# Predictions of a model fitted to DFT

Calculations on V16S31 (Pmm2) with ML-r2SCAN+U yield an estimated band gap of 0.00 eV. Calculations on K2Na2Mg2SiGe (No. 194) with ML-r2SCAN yield a hole mass of 0.72 m_e.